Compound, Symmetry, Functional, Remark, Result
Ca3Rh4, R-3, ML-r²SCAN, -, plasma energy 2.26 eV
rhombohedral Ba₂BiSbO₆ (112̄0) contacted by cubic BaMoO₃ (110), -, ML-r2SCAN+rVV10 with HSE06 band edges, this method failed a lab check, n-type SBH 0.62 eV